Estimates for ideal, clean interfaces

crystal, method, remark, result
Cmcm Nb2B3(010) on P4/mbm Hf3Si2(100), ML-estimated r2SCAN+rVV10, -, work of separation (WoS) 4.1 J m-2
Mg2PN3 (100) deposited on SrGa4O7 (100), ML-estimated r2SCAN+rVV10, -, work of separation (WoS) 1.94 J m-2
Co2B (101) deposited on CaO2 (001), ML-estimated r2SCAN+rVV10, this method failed a lab check: work of separation, work of separation (WoS) 3.59 J m-2
Rb2PtS2 (011) deposited on Pr2O2Te (101), ML-estimated r2SCAN+rVV10, -, work of separation (WoS) 0.6 J m-2
MnAl (001) deposited on BaSnF6 (11-20), ML-estimated r2SCAN+rVV10, this method failed a lab check: work of separation, work of separation (WoS) 1.4 J m-2
Pm-3m Ti3InN(110) on Fm-3m PbS(110), ML-estimated r2SCAN+rVV10, this method failed a lab check: work of separation, work of separation (WoS) 2.9 J m-2
P-6m2 MoP(10-11) on R-3c Fe2O3(10-11), ML-estimated r2SCAN+rVV10, this method failed a lab check: work of separation, work of separation (WoS) 2.44 J m-2
PtGe2 (010) deposited on KMgF3 (100), ML-estimated r2SCAN+rVV10, this method failed a lab check: work of separation, work of separation (WoS) 0.27 J m-2
P63mc Ru7B3(11-20) on P42/mnm SnO2(110), ML-estimated r2SCAN+rVV10, this method failed a lab check: work of separation, work of separation (WoS) 2.04 J m-2
β-MoTe2 (001) deposited on SrNiF6 (10-10), ML-estimated r2SCAN+rVV10, this method failed a lab check: work of separation, work of separation (WoS) 0.5 J m-2
P-3m1 MgO2H2(0001) on I41/a SrZnF4(101), ML-estimated r2SCAN+rVV10, -, work of separation (WoS) 0.65 J m-2
P-6m2 WC(10-11) on Cmcm BaZnOS(011), ML-estimated r2SCAN+rVV10, this method failed a lab check: work of separation, work of separation (WoS) 1.74 J m-2
TiC (100) deposited on MgWO4 (010), ML-estimated r2SCAN+rVV10, this method failed a lab check: work of separation, work of separation (WoS) 0.58 J m-2
Ti2AlN (0001) deposited on BaF2 (110), ML-estimated r2SCAN+rVV10, this method failed a lab check: work of separation, work of separation (WoS) 0.75 J m-2
Fe4N (110) deposited on ErMg (100), ML-estimated r2SCAN+rVV10, -, work of separation (WoS) 3.12 J m-2
Ta3AlC2 (0001) deposited on ScSe (100), ML-estimated r2SCAN+rVV10, -, work of separation (WoS) 2.16 J m-2
NdRhO3 (100) deposited on BaSiN2 (010), ML-estimated r2SCAN+rVV10, -, work of separation (WoS) 1.17 J m-2
β-Co (100) deposited on AlTi4N3 (0001), ML-estimated r2SCAN+rVV10, -, work of separation (WoS) 5.58 J m-2
HoRh (110) deposited on LiTl (111), ML-estimated r2SCAN+rVV10, -, work of separation (WoS) 1.78 J m-2
P63/mmc Ru(10-11) on R-3m Sb(01-15), ML-estimated r2SCAN+rVV10, -, work of separation (WoS) 2.59 J m-2
I4/mcm Zr2Ni(110) on P6/mmm LaZn5(11-21), ML-estimated r2SCAN+rVV10, -, work of separation (WoS) 2.88 J m-2
Cu (100) deposited on TaB (001), ML-estimated r2SCAN+rVV10, -, work of separation (WoS) 3.71 J m-2
Ibam Ti6Ge5(110) on Im-3m Nb(100), ML-estimated r2SCAN+rVV10, -, work of separation (WoS) 4.15 J m-2
Ni(001) on Hf-ended HfB2(0001) (aluminium diboride structure), ML-estimated r2SCAN+rVV10, "this method has passed no lab check, and failed one on pairs that react", interfacial cleavage energy 5.41 J m-2